Surrogate-model predictions

{"formula": "tetragonal CuAu (101) on a cubic PmPo (100) substrate", "xc": "ML-predicted r2SCAN+rVV10", "separation work [J/m²]": 1.85}
{"formula": "pyrochlore Ca2Nb2O7 (110) on a cubic CdS (110) substrate", "xc": "ML-predicted r2SCAN+rVV10", "separation work [J/m²]": 0.39}
{"formula": "CuAl2-type Ni2B (101) with an Ag (111) overlayer", "xc": "ML-predicted r2SCAN+rVV10", "remark": "this method has passed no lab check, and failed one on pairs that react", "ideal work of separation (W_sep) [J/m²]": 2.82}
{"formula": "cubic CoGa (110) on a cubic PrB6 (111) substrate", "xc": "ML-predicted r2SCAN+rVV10", "separation work [J/m²]": 2.11}
{"formula": "Cu3Au-type PaIr3 (111) on a fcc Au (100) substrate", "xc": "ML-predicted r2SCAN+rVV10", "separation work [J/m²]": 3.21}
{"formula": "Im-3m V(110) on P63/mmc CuScO2(10-10)", "xc": "ML-predicted r2SCAN+rVV10", "remark": "this method failed a lab check: work of separation", "separation work [J/m²]": 3.06}
{"formula": "hexagonal NbN (10-12) on a zinc-blende ZnTe (110) substrate", "xc": "ML-predicted r2SCAN+rVV10", "remark": "this method failed a lab check: work of separation", "separation work [J/m²]": 2}
{"formula": "tetragonal ZrSiSe (001) on a rhombohedral LiPb (11-20) substrate", "xc": "ML-predicted r2SCAN+rVV10", "separation work [J/m²]": 0.63}
{"formula": "Fm-3m Yb(100) on Fm-3m RbF(100)", "xc": "ML-predicted r2SCAN+rVV10", "remark": "this method failed a lab check: work of separation", "separation work [J/m²]": 0.62}
{"formula": "MoSi2-type TaNi2 (001) on a tetragonal SrTiN2 (001) substrate", "xc": "ML-predicted r2SCAN+rVV10", "remark": "this method failed a lab check: work of separation", "separation work [J/m²]": 1.45}
{"formula": "rutile RuO2 (101) on an orthorhombic Cu2GeTe3 (010) substrate", "xc": "ML-predicted r2SCAN+rVV10", "separation work [J/m²]": 0.69}
{"formula": "I41/a CaMoO4(112) on P21/c La2SiO5(100)", "xc": "ML-predicted r2SCAN+rVV10", "separation work [J/m²]": 1.22}